Surrogate-model predictions

film of fcc Pd(100) on fcc Pt(110) by surrogate r²SCAN+rVV10 → work of interfacial separation 3.6 J/m²
film of cubic ScSb(100) on L12 ThRh3(111) by surrogate r²SCAN+rVV10 → work of interfacial separation 2.4 J/m²
Fm-3m Au(110) on Cmcm CaTi2O4(001) by surrogate r²SCAN+rVV10 → work of interfacial separation 2 J/m²
LiCl(110)–Cu3Au(111) interface by surrogate r²SCAN+rVV10 (remark: this method failed a lab check: a work of adhesion's change between two substrates) → work of separation (WoS) 0.4 J/m²
film of fcc Cu(100) on cubic ZnS(111)A by surrogate r²SCAN+rVV10 (remark: this method failed a lab check: work of separation) → work of interfacial separation 1.3 J/m²
film of orthorhombic Sr2SnS4(100) on γ-Sr2GeSe4(010) by surrogate r²SCAN+rVV10 → work of interfacial separation 1.1 J/m²
I41/amd YVO4(100) on Fm-3m Cs2PtCl6(111) by surrogate r²SCAN+rVV10 → work of interfacial separation 0.4 J/m²
film of hcp Tl(0001) on C15 ScNi2(100) by surrogate r²SCAN+rVV10 → work of interfacial separation 2.1 J/m²
Pm-3m YAg(110) on Cmc21 Si2N2O(110) by surrogate r²SCAN+rVV10 (remark: this method failed a lab check: work of separation) → work of interfacial separation 2.5 J/m²
I4/mmm Hf3Te2(001) on Pm-3m Cu3Au(110) by surrogate r²SCAN+rVV10 → work of interfacial separation 1 J/m²
P2/c ScTaO4(110) on P41212 SiO2(001) by surrogate r²SCAN+rVV10 → work of interfacial separation 2.2 J/m²
P-3m1 MgI2(0001) on Pnma SrCaGe(001) by surrogate r²SCAN+rVV10 → work of interfacial separation 0.3 J/m²
film of orthorhombic SrGa2Te4(010) on marcasite-type OsSb2(010) by surrogate r²SCAN+rVV10 → work of interfacial separation 0.4 J/m²
film of hexagonal Ti2GaC(0001) on antifluorite Rh2P(111) by surrogate r²SCAN+rVV10 → work of interfacial separation 4.4 J/m²
Pm-3m YbHg(110) on Pm-3n Nb3Pt(110) by surrogate r²SCAN+rVV10 → work of interfacial separation 3 J/m²
film of rhombohedral GeSb2Te4(0001) on tetragonal BaO2(001) by surrogate r²SCAN+rVV10 → work of interfacial separation 0.3 J/m²